Predictions of a model fitted to DFT for known or invented materials.

Formula, Symmetry, Functional, Result
tetragonal MnNi6Rh, P4/mmm, ML-r2SCAN, intensity reflection coefficient at 550 nm 65 %
tetragonal Cu3SiSe4, I-42m, ML-r2SCAN, 66 component of the elastic stiffness tensor in Voigt notation 41 GPa